Estimated by a model fitted to DFT

1. polar orthorhombic HfO2, O at a site normally held by Hf with a single Na atom replacing Hf as its nearest neighbour: ML-estimated HSE06 binding energy (attraction positive) for Na_Hf(-1) + O_Hf(0) → Na_Hf–O_Hf(-1) 1.71 eV
2. 4H-SiC in No. 186, C-on-Si antisite complexed with a vanadium atom occupying a C lattice site: ML-estimated DFT-HSE06 (remark: shallow levels aren't counted) donor level (+1/0) above Ev 1.6 eV
3. alpha-quartz SiO2 in P3221, Ca at a site normally held by Si with Br at a site normally held by O as its nearest neighbour: surrogate HSE06 (remark: shallow levels aren't counted) ε(-1/-3) above the valence band maximum 7.38 eV